K2Ca2(CO3)3 in #146 by ML-r²SCAN + spin-orbit coupling → linear-in-k valence-band spin-splitting parameter 0.065 eV Å
K4ZnAs2 in R-3m by ML-r²SCAN + spin-orbit coupling → linear-in-k valence-band spin-splitting parameter 0.000 eV Å